Estimates, from a fitted model

# ML-estimated energy gap [eV]; ML-estimated Debye temperature [K]; ML-estimated thermal conductivity [W/mK]; ML-estimated bulk modulus [GPa]; ML-estimated atomic volume [Å³]
ZrGe0.8Si0.2Te4: 0.55 183 0.99 30.0 29.3
ZnC4O2N2K6Br2: 4.04 208 0.99 19.7 22.8
Sr0.8Ca0.2O: 5.56 446 4.81 96 16.33
Ba2Cu3KS5: 0.57 248 0.73 46.0 22.6
KEuTeO4 (Pnma): 2.84 269 1.98 48.5 17.01
PrV3Pb3O12: 2.70 278 1.34 66 14.96
Ta4MnGaFe3O17: 2.22 475 3.15 192 11.40
Ce(GaSe2)3: 1.97 224 0.89 44.5 25.4
Rb2MnTe3Co: 1.50 141 0.97 17.9 34.8
BeNbNO2: 2.45 638 6.8 217 9.73
Ag3SeI: 0.74 138 0.258 43.7 24.2
BaAg2GeS0.12Se3.88 (I222): 1.56 169 0.467 37.8 26.4
FeS1.197Se0.133: 0.68 306 3.35 50.1 16.74
Lu2Sn2O3.36Se3.64: 1.40 236 1.67 73 19.27
Zn0.66Hg0.34Se: 1.19 211 1.24 59 24.3
Rb2MnGeTe4 (I-42m): 1.14 140 0.72 16.9 35.3